Estimates, from a fitted model

For each compound: ML-estimated hardness H [GPa]; ML-estimated bulk modulus K [GPa]; ML-estimated fusion temperature [kelvins]
Mn2Al, 6.4 150 1540
Fe2Se3, 1.8 34 1050
NaSmNi3S5, 3.2 72 1432
K2Rb2TeO5, 1.7 42 1190
MgSn2, 1.0 42 654
DyBIr3, 9 230 2258
Fe2SiO4F2, 7.1 120 1320
Nd0.93Pt0.03Ag0.0005Cu0.0095Te1.98S0.04Sb0.01, 2.0 59 1564
Pt2.99Rh1.01, 0.79 270 1903
ReB1.9Ga0.1, 32 350 2518
AlSiMo, 9 180 1955
Sr0.06Ca0.94Cu2S2, 2.3 77 1518
V5GeIr2, 10 230 2015
orthorhombic Mn0.703Fe0.247Cu0.046Ag0.004 [Fmmm, No. 69], 5.8 110 1405
YbMn2, 3.7 67 1282
Te(ZnO2)2, 4.2 56 1177
Yb2SO6, 7.0 120 1719
NbN0.9114O0.0186, 18 290 2754
CuPt0.24Au2.76, 2.6 170 1226
Rb4Si23, 6.2 80 1221
KSrGd0.3Er0.7S3, 2.0 47 1808
La6B2As2S3O14, 4.9 80 1600
CrCl2.85Br0.15, 2.3 22 836
Ca4Si23, 7.3 90 1182
CaBi, 1.2 36 1332
Au3GaP2, 3.1 100 886
ErSiRh3, 6.0 180 1924
TbCrP4, 9 110 1517
Mn2.15Ir1.5Co3.5B2, 7.7 230 1524
GaSe0.95S0.05, 1.7 33 1214
Gd0.07Tb0.93, 0.68 41 1494
Sc2.36Fe0.64, 2.2 70 1317